Task: estimate the ML model of the study of adsorption in HSE06+D4 (starting from r²SCAN's structures) result for the (101̄2) surface of NiCo₆As₄ (P6̄m2, hexagonal).
Answer: CO adsorption energy (HSE06+D4) -2.41 eV

Task: estimate the ML-r²SCAN with HSE06's shift result for melt-quenched amorphous Ge–Sb–Te–Se (15 at.% Ge, 24 at.% Sb, 22 at.% Te and 39 at.% Se) (remark: a learned potential made the glass; this method failed a lab check).
Answer: predicted E_Tauc 1.06 eV

Task: estimate the ML-r²SCANh result for HfUNa₂N₄ (P2/m, monoclinic).
Answer: formation enthalpy -1.32 eV atom⁻¹

Task: estimate the ML-DFT (r2SCAN) result for Sc2ZrGa4 (Immm).
Answer: bulk modulus K 95 GPa

Task: estimate the ML-DFT (r2SCAN) result for Au₃Ru₄Co₈La₂₄ (Imma, orthorhombic).
Answer: predicted band gap 0.00 eV

Q: What does ML-r²SCAN+rVV10 give for a stack of two CoPtS₄ monolayers (remark: this method failed a lab check)?
A: The work of separation is 0.683 J m⁻².

Task: estimate the ML-DFT (r2SCAN) result for Ru₃Hf/a-ZrO₂ (remark: a learned potential made the glass).
Answer: unrelaxed W_ad 3.05 J m⁻²

Task: estimate the ML-DFT (r2SCAN) result for Cs3Y2Br9 (P-3m1).
Answer: predicted band gap 4.37 eV